Surrogate-model predictions

4H-carborundum, pair made of S at the C position and Sc at the C position (S_C–Sc_C) / ML-predicted DFT-HSE06 / E_bind for neutral pair from neutral constituents (positive if bound): 1.83 eV
bixbyite diindium trioxide in No. 206, pair made of F at the O position and S at the O position (F_O–S_O) / surrogate DFT-HSE06 (remark: shallow levels aren't counted) / transition level (5+/3+) above E_v: 0.53 eV
monoclinic hafnium(IV) oxide, pair made of F at the O position and Nb at the Hf position (F_O–Nb_Hf) / ML-estimated DFT-HSE06 (remark: shallow levels aren't counted) / double donor level (2+/1+) above E_v: 3.39 eV
β-gallium sesquioxide in No. 12, pair made of C at the O position and W at the Ga position (C_O–W_Ga) / ML-predicted DFT-HSE06 / E_bind for (C_O–W_Ga)¹⁺ formed from C_O⁰ + W_Ga¹⁺ (positive if bound): 1.15 eV
monoclinic zirconium(IV) oxide, pair made of Be at the Zr position and a N interstitial (Be_Zr–Nᵢ) / surrogate DFT-HSE06 / E_bind for (Be_Zr–Nᵢ)³⁻ formed from Be_Zr²⁻ + Nᵢ¹⁻ (positive if bound): 0.35 eV
molybdenite (moly disulfide) in No. 194, pair made of a F interstitial and a H interstitial (Fᵢ–Hᵢ) / estimated DFT-HSE06 / E_bind for neutral pair from neutral constituents (positive if bound): 1.89 eV
low quartz (silicon(IV) oxide), pair made of K at the Si position and Zn at the Si position (K_Si–Zn_Si) / estimated DFT-HSE06 (remark: shallow levels aren't counted) / triple acceptor level (2−/3−) above E_v: 4.01 eV
LaAlO3 in R-3c, Sb migration by the interstitial mechanism, rhombohedral, charge -1 / ML-DFT-r2SCAN / migration barrier: 0.87 eV
elemental silicon (Si), pair made of a Pt substitutional and a Co interstitial (Pt_Si–Coᵢ) / ML-predicted DFT-HSE06 (remark: shallow levels aren't counted) / acceptor level (0/1−) above E_v: 0.86 eV
α-aluminum(III) oxide, pair made of C at the O position and Ta at the Al position (C_O–Ta_Al) / ML-predicted DFT-HSE06 / E_bind for (C_O–Ta_Al)⁰ formed from C_O¹⁻ + Ta_Al¹⁺ (positive if bound): 3.06 eV
gallium monoarsenide (GaAs), pair made of an As antisite on the Ga site and an As vacancy defect (As_Ga–Vac_As) / ML-DFT-HSE06 / E_bind for neutral pair from neutral constituents (positive if bound): 1.72 eV
gallium mononitride (GaN), pair made of Mo at the Ga position and P at the N position (Mo_Ga–P_N) / ML-predicted DFT-HSE06 / E_bind for (Mo_Ga–P_N)²⁺ formed from Mo_Ga²⁺ + P_N⁰ (positive if bound): 0.37 eV